Machine-learning estimates, not calculations

Q: What does surrogate r²SCAN+rVV10 give for a film of cubic Laves phase YRh$_{2}$(111) on pyrite-type PdSb$_{2}$(111)?
A: The work of separation is 3.43 J m-2.

Task: estimate the surrogate r²SCAN+rVV10 result for a film of tetragonal Ta$_{3}$B$_{2}$(100) on tetragonal CaMoO$_{4}$(112) (remark: this method failed a lab check: work of separation).
Answer: work of separation 1.93 J m-2

Task: estimate the surrogate r²SCAN+rVV10 result for a film of rhombohedral Ti$_{8}$C$_{5}$(01$\bar{1}$2) on cubic InP(100) (remark: this method failed a lab check: work of separation).
Answer: work of separation 2.86 J m-2

Q: What does surrogate r²SCAN+rVV10 give for the interface between La(001) and MgB-terminated MgB$_{2}$(10$\bar{1}$4) (aluminium diboride structure) (remark: this method has passed no lab check, and failed one on pairs that react)?
A: The work of separation is 2.39 J m-2.

Task: estimate the surrogate r²SCAN+rVV10 result for P63/mmc MoTe2(0001) on Immm Sr2PdO3(001).
Answer: work of separation 0.4 J m-2

Task: estimate the surrogate r²SCAN+rVV10 result for a film of face-centered cubic Pd(100) on orthorhombic PdGe(111).
Answer: work of separation 3.71 J m-2

Task: estimate the surrogate r²SCAN+rVV10 result for a film of monoclinic ZrTe$_{3}$(10$\bar{1}$) on monoclinic Ga$_{2}$Se$_{3}$(010) (remark: this method failed a lab check: work of separation).
Answer: work of separation 0.55 J m-2

Task: estimate the surrogate r²SCAN+rVV10 result for P-6m2 GaSe(0001) on P42/mbc SeO2(100).
Answer: work of separation 0.18 J m-2

Task: estimate the surrogate r²SCAN+rVV10 result for a film of rhombohedral PdCoO$_{2}$(01$\bar{1}$5) on hexagonal Cr$_{2}$AlC(0001).
Answer: work of separation 3.94 J m-2

Q: What does surrogate r²SCAN+rVV10 give for a film of face-centered cubic Th(100) on CuAu-I-type MnPt(101)?
A: The work of separation is 3.14 J m-2.

Q: What does surrogate r²SCAN+rVV10 give for R32 Ni3Se2(10-11) on I-4 Zr3Te(100)?
A: The work of separation is 2.43 J m-2.

Q: What does surrogate r²SCAN+rVV10 give for the interface between Rh(001) and Nb$_{2}$C(01$\bar{1}$2) (anti-CdI2 structure) (remark: this method has passed no lab check, and failed one on pairs that react)?
A: The work of separation is 4.66 J m-2.

Task: estimate the surrogate r²SCAN+rVV10 result for a film of tetragonal Ni$_{3}$P(101) on β-TeO$_{3}$(10$\bar{1}$1) (remark: this method failed a lab check: work of separation).
Answer: work of separation 3.21 J m-2

Q: What does surrogate r²SCAN+rVV10 give for Fd-3m Ti2C(100) on Fm-3m TbAs(100)?
A: The work of separation is 2.34 J m-2.

Task: estimate the surrogate r²SCAN+rVV10 result for a film of fcc Cu(100) on cubic RbBr(100) (remark: this method failed a lab check: work of separation).
Answer: work of separation 0.38 J m-2

Q: What does surrogate r²SCAN+rVV10 give for a film of MgCu2-type ZrW$_{2}$(110) on monoclinic NbTe$_{2}$(10$\bar{1}$)?
A: The work of separation is 2.25 J m-2.

Q: What does surrogate r²SCAN+rVV10 give for a film of inverse perovskite Ti$_{3}$InN(110) on cubic InAs(110) (remark: this method failed a lab check: work of separation)?
A: The work of separation is 2.6 J m-2.

Q: What does surrogate r²SCAN+rVV10 give for a film of tetragonal ZrSiSe(001) on cubic ZnTe(110) (remark: this method failed a lab check: work of separation)?
A: The work of separation is 0.22 J m-2.

Task: estimate the surrogate r²SCAN+rVV10 result for Imm2 SrSi6N8(010) on Fm-3m Na2Se(111).
Answer: work of separation 0.44 J m-2

Task: estimate the surrogate r²SCAN+rVV10 result for a film of cubic TiW(110) [bcc (110)] on orthorhombic Ir$_{2}$Si(010).
Answer: work of separation 6.03 J m-2

Q: What does surrogate r²SCAN+rVV10 give for a film of hexagonal Pt$_{2}$Si$_{3}$(0001) on orthorhombic La$_{3}$TaO$_{7}$(110) (remark: this method failed a lab check: work of separation)?
A: The work of separation is 1.89 J m-2.

Task: estimate the surrogate r²SCAN+rVV10 result for a film of orthorhombic NiSi(111) on cubic PdCu$_{3}$(110).
Answer: work of separation 3.94 J m-2

Task: estimate the surrogate r²SCAN+rVV10 result for a film of trigonal Ag$_{2}$F(01$\bar{1}$1) on tetragonal Sn(100).
Answer: work of separation 1.24 J m-2

Q: What does surrogate r²SCAN+rVV10 give for P4/mcc NbTe4(100) on P42/mnm MgSb2O6(001) (remark: this method failed a lab check: work of separation)?
A: The work of separation is 0.77 J m-2.

Q: What does surrogate r²SCAN+rVV10 give for Pm-3m TmAu(110) on F-43m ZnSe(110) (remark: this method failed a lab check: work of separation)?
A: The work of separation is 1.44 J m-2.

Task: estimate the surrogate r²SCAN+rVV10 result for a film of cubic ScS(100) on cubic GaAs(110) (remark: this method failed a lab check: work of separation).
Answer: work of separation 0.71 J m-2

Q: What does surrogate r²SCAN+rVV10 give for a film of rhombohedral Pt$_{3}$Te$_{4}$(0001) on B1 ThSe(100)?
A: The work of separation is 1.17 J m-2.

Task: estimate the surrogate r²SCAN+rVV10 result for Pm-3m TaIr3(100) on Pm-3m ScPt(110).
Answer: work of separation 4.2 J m-2

Task: estimate the surrogate r²SCAN+rVV10 result for a film of NaCl-type NaI(100) on cubic K$_{2}$SnCl$_{6}$(100).
Answer: work of separation 0.15 J m-2

Q: What does surrogate r²SCAN+rVV10 give for a film of hexagonal close-packed Os(10$\bar{1}$0) on Chevrel-phase Mo$_{3}$Te$_{4}$(11$\bar{2}$0)?
A: The work of separation is 1.84 J m-2.

Task: estimate the surrogate r²SCAN+rVV10 result for a film of α-V$_{3}$S(110) on orthorhombic MoGe$_{2}$(001).
Answer: work of separation 3.2 J m-2

Q: What does surrogate r²SCAN+rVV10 give for Pbca HfO2(010) on Cmcm Gd3NbO7(010)?
A: The work of separation is 2.09 J m-2.